Q: What does ML-r²SCAN+rVV10 with HSE06 band edges give for the sulvanite-type Cu$_{3}$VSe$_{4}$(110)/cubic In$_{2}$O$_{3}$(110) interface?
A: The valence-band offset (Cu$_{3}$VSe$_{4}$ minus In$_{2}$O$_{3}$) is 2.16 eV.

Task: estimate the ML-r²SCAN result for amorphous Sn60Ga22Zn13In5 oxide (remark: a learned potential made the glass).
Answer: static k value 14.2